Values estimated by a neural network for possibly hypothetical materials (not calculations).

With ML-r2SCAN+rVV10, we obtain for Hf3NbS8 (space group R-3m) a modulus of elasticity in shear of 23 GPa. With ML-r2SCAN meta-GGA, we obtain for Li2Al2Mo3TeO16 (space group Cmm2) a modulus of elasticity in shear of 92 GPa.